Neural-network predictions for materials that may not exist:

Bi2O5Pt [C2/c] by ML-r2SCAN shifted to the HSE06 gap -> Abbe number 9.9
BaCoN6Sr3 [C2/c] by ML-r2SCAN+U shifted to the HSE06 gap -> Abbe number 6.5
ClH2HoO2 [Pnma] by ML-r2SCAN+rVV10 shifted to the HSE06 gap -> Abbe number 54.4
H4LuNa [P2/c] by ML-r2SCAN+rVV10 shifted to the HSE06 gap -> Abbe number 19.1
Cs2F6KLi [Immm] by ML-r2SCAN+U shifted to the HSE06 gap -> Abbe number 13.6
Hf2O6Te [P21/c] by ML-r2SCAN+rVV10 shifted to the HSE06 gap -> Abbe number 32.7
CaCuF6K2 [P21/c] by ML-r2SCAN shifted to the HSE06 gap -> Abbe number 102
C14H8ZnN8 [C2/c] by ML-r2SCAN+rVV10 shifted to the HSE06 gap -> Abbe number 23.7
C6H6I4O2 [P21/c] by ML-r2SCAN+rVV10 shifted to the HSE06 gap -> Abbe number 13.0
Li4In4MoO11 [Pbcn] by ML-r2SCAN+U shifted to the HSE06 gap -> Abbe number 20.7
BaCaF8Mg2 [I-4] by ML-r2SCAN shifted to the HSE06 gap -> Abbe number 103
Lu4CuBiP2O13 [P1] by ML-r2SCAN shifted to the HSE06 gap + spin-orbit coupling -> Abbe number 21.7
MnO4Pt [Pccn] by ML-r2SCAN+U shifted to the HSE06 gap -> Abbe number 7.9
Hf2MnO16V4Zn [Amm2] by ML-r2SCAN+U shifted to the HSE06 gap -> Abbe number 13.8
O5SrZr2 [C2/m] by ML-r2SCAN shifted to the HSE06 gap -> Abbe number 40.1
AlH6K2Na [R-3m] by ML-r2SCAN shifted to the HSE06 gap -> Abbe number 25.6
Cd2F11GaZn2 [P32] by ML-r2SCAN shifted to the HSE06 gap -> Abbe number 79
Br36Rb13Si2Tl15 [Amm2] by ML-r2SCAN+rVV10 shifted to the HSE06 gap -> Abbe number 15.0
AcAlMoO6 [P-31c] by ML-r2SCAN shifted to the HSE06 gap -> Abbe number 17.6
Bi2CrO12P3 [R-3c] by ML-r2SCAN+U shifted to the HSE06 gap -> Abbe number 31.9
Br6CaMg2 [P-1] by ML-r2SCAN+rVV10 shifted to the HSE06 gap -> Abbe number 36.0
FeSiONi5H12Br7 [Pc] by ML-r2SCAN+rVV10 shifted to the HSE06 gap -> Abbe number 8.7
AlF6Rh [R-3] by ML-r2SCAN shifted to the HSE06 gap -> Abbe number 43.0
AgNa2NbS4 [Pmn21] by ML-r2SCAN shifted to the HSE06 gap -> Abbe number 7.8